Rough figures, taken from calculations and perturbed at random

approximate HSE06 gives the nearest-neighbour configuration of the B_N substitutional defect and the H_i defect in h-BN a E_B (neutral) of 2.74 eV. approximate HSE06 predicts that Ta_i in the +5 charge state in Al2O3 [R-3c] (corundum) (remark: 1 of the search's elastic bands or relaxations gave no result, which could hide a lower path; In r2SCAN a form with the displaced host atom further from the guest, or the host further rearranged, lies up to 0.3 eV below the lowest compact form) has a migration barrier (along [0 0 1]) of 4.8 eV. approximate HSE06 gives nitrogen on the arsenic site next to a V_Ga vacancy in ZB GaAs a ε(-2/-3) referenced to the valence band edge of 0.91 eV. approximate r2SCAN predicts that Mg hopping via vacancies in NiSi [Pnma] (orthorhombic, on Ni's site, paired with a vacancy of Ni) (remark: 2 of the search's elastic bands or relaxations gave no result, which could hide a lower path) has a diffusion barrier (along [0 1 0]) of 2.55 eV. approximate HSE06 predicts that a single Mg atom replacing Ga next to substitutional Ca on the Ga site in α-GaN has a binding energy associated with Ca_Ga(0) + Mg_Ga(-1) → Ca_Ga–Mg_Ga(-1) of 0.14 eV. approximate HSE06 gives Sc on Hf's site next to Si on Hf's site in HfZrO4 [Pc] (an ordered alloy) a ε(0/-1) − E_V of 1.02 eV. approximate HSE06 predicts that C substituting for O beside a C atom occupying an O site in α-quartz SiO2 (remark: the host may rearrange around C_O–C_O(+2)) has a binding energy (positive if they attract) (C_O(0) + C_O(+2) → C_O–C_O(+2)) of 4.83 eV. approximate HSE06 gives a single C interstitial with substitutional Si on the C site as its nearest neighbour in 4H-SiC (remark: Si_C–C_i(+2) has rearranged away from the named sites) a +2/0 level relative to the VBM of 2.5 eV. approximate HSE06 predicts that Ca occupying one Hf site adjacent to substitutional Si on the Hf site in monoclinic HfO2 [P21/c] (remark: some electrons of Ca_Hf–Si_Hf(-3) may be the host's own) has a depth of the -2/-3 level below the CBM of 0.02 eV. approximate r2SCAN gives the 0 state of the C_N-V_N pair in Si2N2O [Cmc21] (orthorhombic) a long-range migration barrier (along [0 0 1]) of 4.98 eV. approximate HSE06 predicts that the 1NN complex of a single Hf atom replacing In with N at a site normally held by O in bixbyite In2O3 has a binding energy with the Fermi level at mid-gap of -0.76 eV. approximate HSE06 predicts that Al at a site normally held by Si directly beside an interstitial O atom in β-Si3N4 (remark: the host may rearrange around Al_Si–O_i(-3); the host may rearrange around O_i(-2)) has an association energy for Al_Si(-1) + O_i(-2) → Al_Si–O_i(-3) of -0.69 eV. approximate HSE06 gives a Si_Ga substitution next to an In vacancy in crystalline InGaZnO4, with Ga and Zn ordered in rows (remark: Si_Ga–v_In can rearrange into a lower defect) a complex binding energy, Si_Ga(+1) + v_In(-2) → Si_Ga–v_In(-1) of 0.81 eV. approximate HSE06 gives an interstitial H atom in the first coordination shell of the C-on-As substitution in zinc-blende AlAs a neutral complex dissociation energy of 2.71 eV. approximate HSE06 predicts that C substituting for S next to substitutional W on the Mo sublattice in molybdenite (MoS2) [P63/mmc] has a binding energy evaluated at the valence band's top of -0.03 eV. approximate HSE06 gives a single In atom replacing Si next to a vacant Si site in c-Si a neutral-state association energy of 2.31 eV.